Sc8ZnCu7Ni8 in P4mm
functional: ML-DFT (r2SCAN)
mean sound velocity vm: 2.89 km s⁻¹

Zr2NiAl16 in R3m
functional: ML-DFT (r2SCAN)
mean sound velocity vm: 4.09 km s⁻¹

Y2Ir4InPd3 in P-4m2
functional: ML-DFT (r2SCAN)
mean sound velocity vm: 2.31 km s⁻¹

SmFeRuGe in F-43m
functional: ML-DFT (r2SCAN)
mean sound velocity vm: 2.30 km s⁻¹

C11H12ClP3O in P21
functional: ML-r2SCAN+rVV10
mean sound velocity vm: 1.91 km s⁻¹

Ba2Pu3Al5Si5 in P-62m
functional: ML-DFT (r2SCAN)
mean sound velocity vm: 3.04 km s⁻¹

BaLiIn2Fe in Imm2
functional: ML-DFT (r2SCAN)
mean sound velocity vm: 2.20 km s⁻¹

Mg4Rh3Al in I4/mmm
functional: ML-DFT (r2SCAN)
mean sound velocity vm: 3.34 km s⁻¹

Tm3Cr2B3O12 in Ia-3d
functional: ML-DFT (r2SCAN)
mean sound velocity vm: 4.35 km s⁻¹

C22H34N2Mg2O20 in P-1
functional: ML-r2SCAN+rVV10
mean sound velocity vm: 2.97 km s⁻¹

La3CoGa3Ge2 in P-62m
functional: ML-DFT (r2SCAN)
mean sound velocity vm: 2.66 km s⁻¹

Sc3Ru2PtAl3 in P-62m
functional: ML-DFT (r2SCAN)
mean sound velocity vm: 2.45 km s⁻¹

MgRh3In3 in R-3m
functional: ML-DFT (r2SCAN)
mean sound velocity vm: 2.77 km s⁻¹

Y6BiNb2Ge3 in C2/m
functional: ML-r2SCAN+rVV10
mean sound velocity vm: 2.91 km s⁻¹

NaHf3N4 in C2/m
functional: ML-DFT (r2SCAN)
mean sound velocity vm: 4.12 km s⁻¹

LaTaN2 in Cm
functional: ML-DFT (r2SCAN)
mean sound velocity vm: 3.71 km s⁻¹